Machine-learning estimates, not calculations

At the ML-r2SCAN+rVV10 level, a film of CaAg(111) [Cmcm] on Al(100) [Fm-3m] shows a work of separation of 1.79 J/m².

According to ML-r2SCAN+rVV10, a film of W(111) [Im-3m] on LaSn3(111) [Pm-3m] has a work of separation of 2.86 J/m².

At the ML-r2SCAN+rVV10 level, P-3m1 HfS2(0001) on P63/mmc WSe2(0001) shows a work of separation of 0.28 J/m².

According to ML-r2SCAN+rVV10, a film of Ni2Ge(100) [Pnma] on LiTl(100) [Pm-3m] has a work of separation of 1.98 J/m².

According to ML-r2SCAN+rVV10, P6/mmm ZrB2(10-11) on Pn-3m SiC2N4(111) (remark: this method failed a lab check: work of separation) has a work of separation of 1.85 J/m².

According to ML-r2SCAN+rVV10, a film of TiO(001) [C2/m] on ScGe(010) [Cmcm] has a work of separation of 1.57 J/m².

At the ML-r2SCAN+rVV10 level, a film of Ti3Al(20-21) [P6_3/mmc] on Pa(110) [I4/mmm] shows a work of separation of 3.49 J/m².

At the ML-r2SCAN+rVV10 level, a film of PtTe(0001) [R-3m] on Ti2Se(010) [Pnnm] shows a work of separation of 1.64 J/m².